Formula & Symmetry & Case & Method & Remark & Result \\
\hline
CuMg₂InS₄ & I4̄2m, #121 & substitutional As impurity at the S site & ML-r2SCAN with HSE06 band edges & further charges may be stable & acceptor ionization energy (1-/0) 1.38 eV \\
La₂Ni₇As₁₀S₈ & Pmn2₁, #31 & - & ML-DFT (r2SCAN) & - & predicted bandgap energy 0.00 eV \\